Estimates, from a fitted model

For each compound: ML-estimated Young's modulus [GPa]; ML-estimated shear modulus [GPa]
Ga5Pr2 = 120 47
La0.3Ho2.7NbO7 = 190 78
Ti0.4Ta0.6B2 = 577 240
GaTi3B = 230 90
Ti3Al1.1Si0.036C1.764 = 290 120
Hf0.62Nb0.38B2 = 554 240
Hf2Ba3O7 = 180 74
SrV2Sn2 = 100 40